{"formula": "alpha-aluminium", "case": "isolated Cu solute atom", "xc": "ML-r²SCAN", "enthalpy of solution from the pure element [eV]": -0.1}